Estimates, from a fitted model

For each compound: ML-estimated Young's modulus [GPa]; ML-estimated rigidity modulus [GPa]; ML-estimated thermal conductivity κ [W/m·K]; ML-estimated formation enthalpy [eV/atom]; ML-estimated bulk modulus [GPa]
Ti₀.₅₄Ta₀.₂₂V₀.₂₃₇₆Nb₀.₀₀₂₄C: 485 203 20.3 -0.83 269
Zr₂Al₀.₁Bi₀.₉C: 176 71 15.3 -0.86 133
OsSi₂: 298 125 19.9 -0.39 222
Nd₂CaAl₂O₇: 257 107 3.50 -3.63 171
Mg₀.₈₈₈Cu₀.₁₁₂O: 272 109 10.1 -2.83 155
CeZr₉Si₄C₆: 266 110 18.3 -0.94 155
Ce₂S₀.₁₅O₂.₈₅: 137 52 3.06 -3.76 115
C₃Rh₂Ho₂: 162 62 13.3 -0.55 159
Co0.75Pb0.25CO3: 106 42.5 2.41 -1.46 102
Sc₂Se₃: 82 33.8 2.88 -1.91 56
CoCl1.68C0.32: 29.8 11.4 1.80 -0.76 22.5
Sn₂Os: 164 64 19.2 -0.01 138
Ta₂.₄₃Mn₀.₅₇: 217 80 24.0 -0.06 214
Dy₀.₉₈Tb₀.₀₂: 61 24.4 8.5 -0.06 40.9
Pt₀.₇₃Rh₀.₂₇: 218 83 62 0.02 266
K₈PtO₆: 45.9 17.4 1.58 -1.37 40.0
Na₉InN₄: 52 21.3 3.07 -0.13 42.1
Pr₂MgSn₂: 89 36.6 6.9 -0.77 57
Nb₀.₈₁V₀.₁₉C: 481 205 32.0 -0.66 298
Ti₃Mn₂Al₃N₂: 246 99 7.3 -0.91 155
CuYbSO: 109 41.9 2.38 -2.07 104
Ba₃LaRhO₆: 114 43.4 1.09 -2.74 99
Ta₃Cd₃Ge: 179 67 8.2 -0.05 140
BeSb: 125 53 14.8 -0.03 71